{"formula": "BaTe", "sg": "F-43m", "case": "Ba on Te's site, in the growth that favours it most", "xc": "ML-r2SCAN+rVV10 with HSE06 band edges", "remark": "further charges may be stable", "defect formation energy with E_F halfway between the VBM and CBM [eV]": 1.4}
{"formula": "film of Ti₃SiC₂ on Si(100), with Zn segregation", "xc": "ML-r²SCAN", "interfacial energy σ [J/m²]": 0.7}
{"formula": "WSe₂(0001) with a ZrC(100) overlayer", "xc": "ML-r2SCAN+rVV10 with HSE06 band edges", "remark": "this method failed a lab check", "electron barrier height [eV]": 0.4}
{"formula": "MnZn2Te2S", "sg": "P-1", "case": "Ga on Zn's site", "xc": "ML-r2SCAN with HSE06 band edges", "remark": "further charges may be stable", "(+/0) defect level above the top of the valence band [eV]": 1.6}
{"formula": "tetragonal Ni₃CuZn₂", "sg": "P4/mmm, No. 123", "xc": "ML-PBEsol with spin–orbit coupling", "ρ(300 K) [μΩ-cm]": 5}
{"formula": "hexagonal La₅CuZn₄", "sg": "P6̄m2, No. 187", "xc": "ML-r²SCAN", "estimated E_g [eV]": 0.0}
{"formula": "tetragonal Cr₂GaMoF₁₀", "sg": "P4̄m2, No. 115", "xc": "ML-HSE", "electronic contribution to the dielectric constant": 2.5}
{"formula": "monoclinic Ba₂GeTe₂S₂", "sg": "P2₁/m, No. 11", "case": "(100) surface plane, from the bulk band edges", "xc": "ML-HSE", "ionization energy [eV]": 5.1}
{"formula": "triclinic PtSeBr₂", "sg": "P1̄, No. 2", "xc": "ML-r2SCAN+rVV10", "electron band mass [mₑ]": 0.6}
{"formula": "monoclinic WRuPd₄", "sg": "C2/m, No. 12", "xc": "ML-r²SCAN", "B_0 [GPa]": 240}
{"formula": "RbV(HPO3)2", "sg": "Cmc21", "xc": "ML-r2SCAN+U", "electron band mass [mₑ]": 5}
{"formula": "K0.5Na0.5TaO3/PbTiO3 on LaAl0.75In0.25O3(001)", "xc": "an ML model of a dielectric-dependent hybrid with spin–orbit coupling", "remark": "this method failed a lab check", "valence-band offset (K₀.₅Na₀.₅TaO₃ minus PbTiO₃) [eV]": -1.5}